Surrogate-model predictions

Fm-3m Li2Se(110) on F-43m TiCoSb(110) was studied in ML-r²SCAN+rVV10, where its work of separation per unit area equals 1.45 J/m².

NbSi₂(0001) with a PdTe(0001) overlayer was studied in ML-r²SCAN+rVV10, where its work of separation per unit area equals 3.12 J/m².

Within ML-r²SCAN+rVV10, La(001) on Nb₂O₅(100) (B-type pentoxide structure) (remark: this method failed a lab check: a work of adhesion's change between two substrates) is found to have an interface separation energy of 2.56 J/m².

LaZn(110) with a Ti₂AlC(0001) overlayer was studied in ML-r²SCAN+rVV10, where its work of separation per unit area equals 2.84 J/m².

P63/mmc Zr3Al3C5(0001) on Pm-3m RuAl(110) was studied in ML-r²SCAN+rVV10, where its work of separation per unit area equals 3.45 J/m².

Within ML-r²SCAN+rVV10, Ga(010) on La-terminated La₂SiO₅(010) (X1 oxyorthosilicate structure) (remark: this method failed a lab check: a work of adhesion's change between two substrates) is found to have an interface separation energy of 0.97 J/m².

Within ML-r²SCAN+rVV10, Ag₂SO₄(011) with a ZrRu(110) overlayer (remark: this method failed a lab check: work of separation) is found to have a work of separation per unit area of 2.33 J/m².

Fm-3m NdTe(100) on I-42m Cu2ZnGeS4(110) was studied in ML-r²SCAN+rVV10 (remark: this method failed a lab check: work of separation), where its work of separation per unit area equals 0.95 J/m².